AlAs0.25P0.75/In0.125Al0.3125Ga0.5625As0.8125P0.1875 on In0.375Al0.625As(001); ML-HSE06 + spin-orbit coupling (remark: this method failed a lab check); hole barrier from the first layer into the second -0.48 eV
Ni₂Pt₅Y₂ in Cccm, orthorhombic; ML-r²SCAN; plasma frequency 3.21 eV
SrZr₀.₅Ti₀.₅O₃/BaTi₀.₇₅Ge₀.₂₅O₃, pseudomorphic on LaLuO₃(001); an ML model of a dielectric-dependent hybrid + spin-orbit coupling (remark: this method failed a lab check); hole barrier from the first layer into the second -0.37 eV
lanthanum digermanide (LaGe₂) in I4/mcm, tetragonal, Ge interstitial migration, path: the easiest; ML-r2SCAN on a learned potential's paths; migration barrier 0.12 eV
glassy SiAlTiOxNy (Si:Al:Ti = 61:24:15, O:N = 60:40); an ML model of a learned potential; density 2.87 g/cm³
Co₂Mo₃AlC₂ in P3m1, trigonal; ML-r2SCAN, quasi-harmonic to first order; mean linear thermal expansion at 300 K by r2SCAN 7.6 10⁻⁶/K
Tl₃LiNa₂I₆ in C2/m, monoclinic; ML-r2SCAN+rVV10; hole mass 0.78 m_e
(110) Ti₂SiN₄ surface in Fd3̄m, cubic; ML-r²SCAN; work function 5.00 eV